Estimates from a network trained on simulations for known or invented materials:

crystal  space group  system  theory  remark  result
Ni3Ti4Zn2  C2/m, No. 12  -  ML-DFT (r2SCAN)  -  intrinsic resistivity at 300 K 90 μΩ cm
Ge7La2Nb4NiSn2  Amm2, No. 38  -  ML-DFT (r2SCAN)  -  ωp 2.29 eV
Ni3P12W  R-3, No. 148  neutral Ni-site vacancy (VNi), Ni-rich  ML-DFT (r2SCAN)  -  ΔEf 2.77 eV
Cd2Ir6MgSe12  I4/mmm, No. 139  temperature: 300  ML-r2SCAN+rVV10  -  isotopically pure average lattice thermal conductivity at 300 K (r2SCAN, BTE) 6.6 W/mK
C12H8MoN2O4Zn  P2_1/m, No. 11  -  ML-r2SCAN+rVV10  -  electron band mass 6.8 m₀
CsNiO2  Cmme, No. 67  -  ML-r2SCAN+U  -  electron band mass 9.1 m₀
CaO6SbSr3  Imm2, No. 44  -  ML-r2SCANh  -  low-frequency dielectric constant 17.9
Rb2NaF4  P21/c  (10-2) surface  ML-DFT (r2SCAN)  -  ionization potential 6.12 eV
Be6Ni20Sn2V  Fm-3m, No. 225  (211) surface plane  ML-DFT (r2SCAN)  -  hydrogen adsorption energy calculated with the r²SCAN functional -0.89 eV
tetragonal CuGaS2(110)/monoclinic HfSe3(001) junction  -  -  ML-r2SCAN+rVV10  this method failed a lab check  W_sep 0.28 J m⁻²
CoGa3 on F-terminated diamond(110)  -  -  ML-DFT (r2SCAN)  -  interfacial energy -3.85 J m⁻²
melt-quenched amorphous Ti71Zr29  -  -  ML-DFT (r2SCAN)  a learned potential made the glass  density 5.27 g/cm3